## Cu2O4W [Fddd], O monovacancy (V_{O})
ML-r²SCAN with HSE06 band edges results
remark: further charges may be stable
charge-state transition level (0/−) referenced to the VBM: 1.9 eV

## strontium cyanamide [R-3m], S substitutional on N (S_{N})
ML-DD-RSH-CAM results
remark: further charges may be stable
charge-state transition level (0/−) referenced to the VBM: 3.9 eV

## Cl3F9HPt2Rb3 [I222], Pt monovacancy (V_{Pt})
ML-DFT-HSE06 results
remark: further charges may be stable
charge-state transition level (0/−) referenced to the VBM: 1.8 eV

## Ca2O8Pt3 [R-3m], N substitutional on O (N_{O})
ML-r²SCAN with HSE06 band edges results
remark: further charges may be stable
charge-state transition level (0/−) referenced to the VBM: 1.7 eV

## Bi2BrO4Tb [P4/mmm], Se substitutional on Br (Se_{Br})
ML-DFT-HSE06 results
remark: further charges may be stable; 4f levels left out
charge-state transition level (0/−) referenced to the VBM: 1.0 eV

## KMnS2 [P-1], N substitutional on S (N_{S})
ML-DFT-HSE06 results
remark: further charges may be stable
charge-state transition level (0/−) referenced to the VBM: 1.4 eV

## SrCuSF [P4/nmm], Cu vacancy
ML-DD-RSH-CAM results
remark: further charges may be stable
charge-state transition level (0/−) referenced to the VBM: 0.2 eV

## zinc pyrovanadate [P-1], Li substitutional on Zn (Li_{Zn})
ML-r²SCAN with HSE06 band edges results
remark: further charges may be stable
charge-state transition level (0/−) referenced to the VBM: 0.9 eV

## calcium fluorovanadate [P6_3/m], Mo substitutional on vanadium (Mo_{V})
ML-DFT-HSE06 results
remark: further charges may be stable
charge-state transition level (0/−) referenced to the VBM: 5.3 eV

## WSe2 [P63/mmc], Nb on W's site
ML-r²SCAN+rVV10 with HSE06 band edges results
remark: further charges may be stable
charge-state transition level (0/−) referenced to the VBM: 0.1 eV

## BaNbO6Sb [P-31c], In substitutional on Sb (In_{Sb})
ML-DD-RSH-CAM results
remark: further charges may be stable
charge-state transition level (0/−) referenced to the VBM: 2.6 eV

## Na2Al2SeS3 [C2], I on Se's site
ML-r²SCAN with HSE06 band edges results
remark: further charges may be stable
charge-state transition level (0/−) referenced to the VBM: 3.6 eV

## BaGa4P4S [R3m], Ge substitutional on P (Ge_{P})
ML-r²SCAN with HSE06 band edges results
remark: further charges may be stable
charge-state transition level (0/−) referenced to the VBM: 0.3 eV

## Na2O4PuSr [P2/m], Li substitutional on Sr (Li_{Sr})
ML-DD-RSH-CAM results
remark: further charges may be stable
charge-state transition level (0/−) referenced to the VBM: 2.0 eV

## KTcO4 [I41/a], Cl on O's site
ML-DFT-HSE06 results
remark: further charges may be stable
charge-state transition level (0/−) referenced to the VBM: 4.5 eV

## wurtzite-stannite CdCu2S4Si, S monovacancy (V_{S})
ML-DD-RSH-CAM results
remark: further charges may be stable
charge-state transition level (0/−) referenced to the VBM: 2.5 eV